Estimated by a model fitted to DFT

Formula  Space group  Case  Method  Remark  Result
BN (boron nitride)  F4̄3m, no. 216  complex of Co at an interstitial site and an Y dopant on a B site  ML-HSE06  shallow levels aren't counted  trap depth E_c − E_t (+/0) 1.29 eV
monoclinic hafnium dioxide  -  complex of Mn at an interstitial site and an I dopant on an O site  ML-predicted HSE06  shallow levels aren't counted  trap depth E_c − E_t (3+/2+) 3.32 eV
monoclinic zirconium oxide  -  complex of interstitial O and Ni at an interstitial site  ML-predicted HSE06  shallow levels aren't counted  trap depth E_c − E_t (0/−) 2.45 eV
ordered Hf₀.₅Zr₀.₅O₂  Pc, no. 7  complex of a Lu dopant on a Zr site and a Fe dopant on a Zr site, an ordered alloy  ML-predicted HSE06  shallow levels aren't counted  trap depth E_c − E_t (+/0) 4.92 eV
θ-Al2O3  C2/m  La on Al's site next to Mg on Al's site  estimated HSE06  shallow levels aren't counted  trap depth E_c − E_t (0/−) 5.31 eV
cubic scandium(III) oxide  Ia3̄, no. 206  complex of interstitial O and Fe at an interstitial site  estimated HSE06  shallow levels aren't counted  trap depth E_c − E_t (−/2−) 1.05 eV
GaN (gallium(III) nitride)  -  complex of Cr at an interstitial site and a N monovacancy  ML-predicted HSE06  shallow levels aren't counted  trap depth E_c − E_t (3+/2+) 2.35 eV
Si (silicon)  -  complex of a substitutional Se atom and a substitutional Ag atom  ML-HSE06  shallow levels aren't counted  trap depth E_c − E_t (0/−) 0.18 eV
quartz (silicon dioxide)  P3₂21, no. 154  complex of a Si monovacancy and a Br dopant on an O site  ML-HSE06  shallow levels aren't counted  trap depth E_c − E_t (+/0) 5.79 eV
hexagonal germanium oxide  -  complex of Be at an interstitial site and a Si dopant on a Ge site  estimated HSE06  shallow levels aren't counted  trap depth E_c − E_t (2+/0) 1.06 eV
wurtzite beryllia  -  complex of Cu at an interstitial site and an As dopant on a Be site  ML-estimated HSE06  shallow levels aren't counted  trap depth E_c − E_t (4+/3+) 8.01 eV
beta-Ga2O3  C2/m  W on Ga's site next to interstitial F  ML-estimated HSE06  shallow levels aren't counted  trap depth E_c − E_t (2+/+) 2.01 eV
bixbyite indium sesquioxide  Ia3̄, no. 206  complex of a Ta dopant on an In site and a S dopant on an O site  estimated HSE06  shallow levels aren't counted  trap depth E_c − E_t (4+/2+) 1.59 eV
sinoite (disilicon dinitride oxide)  -  complex of a N monovacancy and a N-on-O antisite defect  estimated HSE06  shallow levels aren't counted  trap depth E_c − E_t (2+/+) 5.61 eV
GaP (gallium(III) phosphide)  -  complex of a Nb dopant on a Ga site and a Mg dopant on a Ga site  ML-estimated HSE06  shallow levels aren't counted  trap depth E_c − E_t (0/−) 0.79 eV
CaF2  Fm-3m  In on Ca's site next to Ti on Ca's site  estimated HSE06  shallow levels aren't counted  trap depth E_c − E_t (+/0) 1.84 eV
GaAs (gallium(III) arsenide)  -  complex of Ni at an interstitial site and a C dopant on an As site  estimated HSE06  shallow levels aren't counted  trap depth E_c − E_t (0/−) 0.82 eV
ZnO (zinc(II) oxide)  -  complex of Fe at an interstitial site and Cr at an interstitial site  ML-HSE06  shallow levels aren't counted  trap depth E_c − E_t (4+/3+) 1.9 eV
hexagonal lanthanum(III) oxide  -  complex of interstitial O and a P dopant on a La site  estimated HSE06  shallow levels aren't counted  trap depth E_c − E_t (2+/0) 3.74 eV
β-Si3N4  P63/m  Ga on N's site next to Ti on Si's site  ML-HSE06  shallow levels aren't counted  trap depth E_c − E_t (0/−) 2.2 eV
hafnon (hafnium orthosilicate)  -  complex of a Ta dopant on a Hf site and an O-on-Si antisite defect  ML-predicted HSE06  shallow levels aren't counted  trap depth E_c − E_t (−/2−) 2.21 eV
alpha-SnO  P4/nmm  interstitial Co next to interstitial H  estimated HSE06  shallow levels aren't counted  trap depth E_c − E_t (3+/2+) 0.6 eV
rutile stannic oxide  P4₂/mnm, no. 136  complex of a Ti dopant on a Sn site and a Ga dopant on a Sn site  estimated HSE06  shallow levels aren't counted  trap depth E_c − E_t (+/0) 2.37 eV
wurtzite AlN  P63mc  Nb on Al's site next to Sn on Al's site  estimated HSE06  shallow levels aren't counted  trap depth E_c − E_t (3+/2+) 3.18 eV